Estimates, from a fitted model

For each compound: ML-estimated bandgap [electron-volts]; ML-estimated total thermal conductivity [W/(m K)]; ML-estimated volume per atom [Å³ per atom]; ML-estimated bulk modulus [GPa]
Rb3Fe0.6Mo1.4Cl9 (rubidium iron molybdenum chloride) is 2.2 0.91 26.8 18.1
platinum(II) bromide is 1.9 3.78 27.1 18.6
K2Se2Pt [Immm, #71] is 1.5 1.58 26.9 35.4
Cs2SnCl5.88Br0.12 is 4.5 0.75 31.1 10.0
AgGa0.1In0.9Se2 (silver gallium indium selenide) is 1.3 0.76 26.9 45.3
Eu0.15Sr2.85MgSi2O8 is 4.1 2.88 12.67 119
NaNd2TaO6 (sodium neodymium tantalum oxide) [P2_1/c, #14] is 4.4 1.87 13.52 109
Ba3Ti2S7 (barium titanium sulfide) is 0.75 0.498 24.8 53
K2TiCuTe4 (potassium titanium copper telluride) is 1.0 0.80 32.4 18.4
Re3Se4F is 1.4 1.42 21.1 35.6
Tl1.96Li0.04Se3 (thallium lithium selenide) is 1.1 0.431 28.4 22.7
ZnAg2GeSe4 is 1.6 0.59 24.4 51
RbH2(ClO3)3 is 7.9 1.15 14.56 15.4
La2VNiS6 (lanthanum vanadium nickel sulfide) is 0.30 0.91 19.75 78
Sr8Fe5O15F is 2.3 3.50 13.77 125
Sb1.9As0.1S3 is 1.7 1.01 24.4 26.7
CsCd0.92Zn0.08Cl3 (cesium cadmium zinc chloride) is 4.8 0.98 28.8 32.5
Ba2LuO6Ta is 4.5 3.80 14.76 158
Cd0.99Ga0.01Sb0.03Te0.97 is 1.4 3.07 33.4 40.7
Sr8Fe4WO15 (strontium iron tungsten oxide) is 1.3 2.09 14.11 116
Sb2S5 [P21/c] is 2.0 1.76 24.9 17.6
SrV2As2O9 [Pnma, #62] is 1.9 2.07 13.47 61
BaAlBO3Cl2 is 7.1 2.27 18.03 43.6
Cu0.294Na0.441Ga0.71Ge0.285S2 is 2.8 1.04 21.5 42.0